Approximate values: calculated results with some random noise added.

Our approximate DFT (r2SCAN) estimate of the upper limit on E_mig for 3D diffusion for Sc migration by the vacancy mechanism in YOF (R-3m, rhombohedral, on Y's site, paired with a vacancy of Y, charge -3) is about 3.60 eV.
Estimated migration energy barrier along the [1 0 0] direction for interstitial potassium (Kᵢ) diffusion in HfO₂ (Pca2₁, polar orthorhombic, 1+ charge state) (approximate DFT (r2SCAN)): about 1.71 eV.
The approximate DFT (r2SCAN) value of the shift in band alignment of silicon with respect to Si₀.₇₅Ge₀.₂₅ for the O interstitial at the interface between the Si layer and the underlying Si₀.₇₅Ge₀.₂₅(001) (1.66 × 10¹⁴ atoms per square centimeter) (remark: the alloy is an ordered stand-in; a nearly equal site gives another shift) is -0.1 eV.
If approximate DFT (r2SCAN) is used for O_N at the AlN/GaN(0001) interface (0.71 × 10¹⁴ atoms per square centimeter), the resulting segregation energy from bulk GaN is 0.3 eV.
Next is substitutional In on Ge or Si sites at the Si₀.₅Ge₀.₅/Ge(001) interface (1.55 × 10¹⁴ atoms per square centimeter) (remark: the alloy is an ordered stand-in), where approximate DFT (r2SCAN) puts the relative solute energy in bulk Si₀.₅Ge₀.₅ (solute in bulk Ge taken as zero) at about 0.20 eV.
In approximate DFT (r2SCAN), the solute-vacancy binding energy (positive = attractive) associated with vacancy-assisted diffusion of substitutional ruthenium on nickel sites in Ni is about 0.06 eV.
Approximate r2SCAN (VASP, relaxed, force limit: 0.01) change in electron barrier height (ΔΦ_B,n) for S substituted for Ge in an amorphous Ti₀.₅₀(Si,Ge)0.50 contact layer on Si₀.₅Ge₀.₅ (wide sample 3, site 8, 4 Ti and 2 Ge neighbors): 0.02 eV.
For Li_Be–Hᵢ in bromellite (BeO), approximate hybrid DFT (HSE06) gives the transition level (0/−2) above E_v as 6.87 eV.
Applied to Fm3̄m MgO (100) on top of I4̄2m Cu₂CdSnTe₄ (001), approximate r2SCAN+rVV10 with HSE06 band edges gives the conduction band lineup (film measured from the substrate) as 4.02 eV.
For interstitial B in the amorphous film of an a-Co₀.₅₀Si₀.₅₀/Si contact (site 1, 1 Co and 3 Si neighbors, sample 1), approximate HSE06+SOC gives the change in electron barrier height (ΔΦ_B,n) as about 0.03 eV.
When Ir3Sr on amorphous HfO2 (remark: a learned potential made the glass) is treated with approximate DFT (r2SCAN), the unrelaxed interfacial separation energy per unit area is 2.15 J/m2.
The approximate r2SCAN with HSE06 band edges functional places the barrier height Φ_Bn for HfOs deposited on AlN (0001) (remark: this method failed its lab check) at 1.98 eV.
The approximate hybrid DFT (HSE06) functional places the complex binding energy (energy cost of separating the pair) for neutral defects for As_N–v_N in GaN at 1.02 eV.
Note on interstitial silicon (Siᵢ) diffusion in SrTiO₃ (I4/mcm, tetragonal, 4+ charge state): 3D migration energy barrier E_m with approximate DFT (r2SCAN) is 1.8 eV.
Note on a bilayer with SiH on top of MoS₂: conduction band lineup (top layer measured from the bottom layer) with approximate r2SCAN+rVV10 with HSE06 band edges is about 1.86 eV.
For a system consisting of interstitial H at the In₀.₅Al₀.₅As/In₀.₅Ga₀.₅As(001) interface (1.44 × 10¹⁴ atoms per square centimeter), the approximate hybrid DFT (HSE06) energy of an interstitial in In₀.₅Al₀.₅As away from the interface, relative to the main interface site is 0.3 eV.
We consider Bi in place of Ge or Si at the interface of Si0.75Ge0.25 on Si(001) (1.69×10¹⁴ per cm²) (remark: the alloy is an ordered stand-in), for which the approximate DFT (r2SCAN) E(Si site, interior of Si) − E(main interface site) is 0.04 eV.
